Estimated by a model fitted to DFT

Calculations on the orthorhombic NiB(010)/orthorhombic BeO2H2(011) interface with estimated r2SCAN+rVV10 (remark: this method failed a lab check: work of separation) yield an ideal work of separation of 0.4 J/m^2.
Calculations on the tetragonal V3B2(201)/orthorhombic VB(001) interface with estimated r2SCAN+rVV10 yield an ideal work of separation of 5.28 J/m^2.